{"compound": "NbMnO2", "space_group": "P4/mmm", "method": "ML-r²SCAN", "bulk modulus [GPa]": 196}